Estimated by a model fitted to DFT

4H-SiC (space group P63mc), As on C's site next to O on Si's site / ML-predicted DFT-HSE06 (remark: shallow levels aren't counted) / transition level above valence band (+1/0): 2.27 eV
rutile (titanium dioxide), Mg–C complex (MgTi–CO) / ML-DFT-HSE06 (remark: shallow levels aren't counted) / transition level above valence band (+2/-3): 2.81 eV